Surrogate-model predictions

| formula | theory | remark | interface separation energy [J/m2] |
|---|---|---|---|
| MgPd(110) covered by LaPt₂(110) | estimated r2SCAN+rVV10 | - | 2.37 |
| ZnGeN₂(010) covered by ZrB₁₂(100) | estimated r2SCAN+rVV10 | this method failed a lab check: work of separation | 3.55 |
| InS(101) covered by Co₂Al₉(101) | estimated r2SCAN+rVV10 | this method failed a lab check: work of separation | 1.55 |
| ZrIr₃(100) covered by Pd₃Te₂(010) | estimated r2SCAN+rVV10 | - | 3.43 |